Output of a DFT surrogate for known or invented materials:

ML-HSE06 predicts that tetragonal Pr2O3 (praseodymium sesquioxide) (space group P42/nmc) (remark: 4f levels left out) has a predicted least direct gap of 5.0 eV.